Surrogate-model predictions

formula  symmetry  case  method  remark  result
theta-Al₂O₃  -  Cuᵢ-F_O pair  ML-predicted HSE06  -  binding energy of the complex (F_O′ + Cuᵢ′ → (F_O–Cuᵢ)′′, positive = bound) 1.09 eV
4H-SiC  -  complex formed by vanadium at the C position and Be at the Si position  ML-HSE06  -  binding energy of the complex (Fermi energy at the valence band edge, positive = bound) 2.95 eV
cubic ZnS  -  Nb_Zn-Fe_Zn pair  ML-estimated HSE06  -  binding energy of the complex (Fe_Zn• + Nb_Zn• → (Fe_Zn–Nb_Zn)••, positive = bound) -0.28 eV
InP  -  Cd_In-B_In pair  ML-estimated HSE06  -  binding energy of the complex (Fermi energy at the conduction band edge, positive = bound) 0.04 eV
GaSb  -  Si_Sb-F_Sb pair  ML-predicted HSE06  -  binding energy of the complex (F_Sb× + Si_Sb′ → (F_Sb–Si_Sb)′, positive = bound) 0.12 eV
rutile GeO2  P42/mnm  Ga on Ge's site next to interstitial Ni  ML-HSE06  -  binding energy of the complex (Ga_Ge′ + Niᵢ• → (Ga_Ge–Niᵢ)×, positive = bound) 0.61 eV
AlN  -  Sr_Al-Sn_Al pair  ML-predicted HSE06  shallow levels aren't counted  trap level E_t − E_v (0/2−) 4.86 eV
cubic Y₂O₃  -  Mg_Y-Hf_Y pair  surrogate HSE06  shallow levels aren't counted  trap level E_t − E_v (+/0) 0.72 eV
zircon-type HfSiO₄  -  Re_Hf-Mo_Si pair  ML-HSE06  -  binding energy of the complex (Mo_Si′ + Re_Hf′′ → (Mo_Si–Re_Hf)′′′, positive = bound) 1.06 eV
MgO  -  Fᵢ-Nb_Mg pair  estimated HSE06  shallow levels aren't counted  trap level E_t − E_v (+/0) 4.17 eV
monoclinic ZrO₂  P2₁/c, no. 14  Coᵢ-W_Zr pair  estimated HSE06  -  binding energy of the complex (W_Zr•• + Coᵢ••• → (W_Zr–Coᵢ)•••••, positive = bound) -0.88 eV
HfZrO4  Pc  C on Hf's site next to Ca on Zr's site, an ordered alloy  ML-HSE06  shallow levels aren't counted  trap level E_t − E_v (4−/6−) 5.28 eV
monoclinic HfO₂  P2₁/c, no. 14  W_Hf-Cu_Hf pair  ML-estimated HSE06  -  binding energy of the complex (Cu_Hf′′′ + W_Hf× → (Cu_Hf–W_Hf)′′′, positive = bound) 0.25 eV
ordered In₀.₅Ga₀.₅As  P4̄m2, no. 115  Se interstitial migration, ordered zinc-blende, q = 0  ML-estimated HSE06  -  migration barrier 0.62 eV
TiC  Fm3̄m, no. 225  diffusion of the Mg_Ti-V_Ti complex, rock-salt  estimated r2SCAN  -  migration barrier 4.96 eV
BN  F4̄3m, no. 216  Liᵢ-As_N pair  ML-HSE06  -  binding energy of the complex (As_N• + Liᵢ• → (As_N–Liᵢ)••, positive = bound) -0.39 eV
InGaZnO₄  P2/m, no. 10  Zr_Zn-Sr_In pair, ordered alloy  ML-HSE06  -  binding energy of the complex (neutral pair from neutral constituents, positive = bound) 3.2 eV
GaAs  -  Clᵢ-P_As pair  ML-estimated HSE06  -  binding energy of the complex (Fermi energy at mid-gap, positive = bound) 0.43 eV
Sc₂O₃  Ia3̄, no. 206  diffusion of the S_O-V_O complex, bixbyite, q = 0  ML-estimated r2SCAN  -  migration barrier 3.05 eV
2H-WS₂  -  N_S-Li_W pair  estimated HSE06  -  binding energy of the complex (Li_W× + N_S× → (Li_W–N_S)×, positive = bound) 0.63 eV
cubic diamond (C)  -  Si_C-Au_C pair  surrogate HSE06  shallow levels aren't counted  trap level E_t − E_v (−/2−) 4.91 eV
CaF2  Fm-3m  B on Ca's site next to N on F's site  estimated HSE06  shallow levels aren't counted  trap level E_t − E_v (3+/2+) 2.21 eV
MoS2  P63/mmc  Ta migration by the interstitial mechanism, bulk 2H, charge +2  estimated r2SCAN  -  migration barrier 1.67 eV
SnO₂  P4₂/mnm, no. 136  diffusion of the Si_O-V_O complex, rutile, q = 0  estimated r2SCAN  -  migration barrier 2.64 eV